Within ML-r2SCAN, against HSE06's band edges, Co on C's site in RbScGa4CTeSe5 (Cm) is found to have an energy separation between the deepest defect level and the nearest band edge of 0.6 eV. Zr3NiNb4 (P3m1) was studied in ML-r²SCAN, where its magnetisation μ_0M equals 0.03 T. CsZn(CO3)F (P-6c2) was studied in ML-r²SCAN, where its maximum polar-mode LO frequency ω_LO equals 1523 cm^-1. Within ML-r²SCAN, V2Ni2PO10 (Pmc21) is found to have a magnetic moment of 0.06 Bohr magnetons per atom. DyNi4Na (F-43m) was studied in ML-r²SCAN (remark: 4f moments left out), where its normalized volume derivative of the magnetic moment, (V/M)(dM/dV) equals 2.6. Li2CdSiTe2Se2 (Fmm2) was studied in ML-r2SCAN+rVV10 and r2SCAN, where its polaron mass for holes equals 0.7 m_e. Within ML-r²SCAN, SrGa6Cu (R-3m) is found to have a R(550 nm) of 63 %. Within ML-r2SCAN+rVV10, C14H8VF4N4O4 (P-1) is found to have an elastic stiffness C33 of 35 GPa.